At the ML-DFT-r2SCAN level, Ti2NbMn (P4/mmm) shows a Drude plasma energy (maximum over directions) of 5.4 eV.

At the ML-r2SCAN+rVV10 shifted to the HSE06 gap level, Ga2HfCl6 (P-31m) shows a RI at 589 nm of 2.1.

At the ML-r2SCAN+rVV10 level, NaSr2Te (R-3m) shows a magnetic moment of 0.00 μB per atom.

At the ML-r2SCAN shifted to the HSE06 gap level, Gd2H4S (R-3m) shows a refractive index perpendicular to the c axis at 589 nm of 2.8.

At the ML-DFT-r2SCAN level, Sc2BaP2 (P4/mbm) shows a 700–1350 nm absorption cross section per volume of a sphere in water in the small-particle limit of 8.2 μm²/μm³.

At the ML-DFT-r2SCAN level, Ca2Al9Ga (P4/mmm) shows an interband contribution to ε2 at 0.5 eV of 107.

According to ML-DFT-r2SCAN, Y3CuSnRh5 (P212121) has a density of states at the Fermi energy of 0.42 per eV per atom.

According to ML-DFT-r2SCAN, Ca2IrPt3Sc4 (P-4m2) has a 400–700 nm absorption cross section per volume of a sphere in water in the small-particle limit of 24 μm²/μm³.

According to ML-r2SCAN+U, FeWF6 (R-3) has a me* (∥ ab) of 10 mₑ.

According to ML-DFT-r2SCAN, Sr3Y2Si3 (C2/c) has an estimated SOC-corrected band gap of 0.0 eV.

According to ML-DFT-r2SCAN, SrPt2Al4Sn (P4/nmm) has a Drude plasma energy (maximum over directions) of 5.5 eV.

According to ML-DFT-r2SCAN, La4CuGa3 (P31m) has a R at the reflectance dip of 57 %.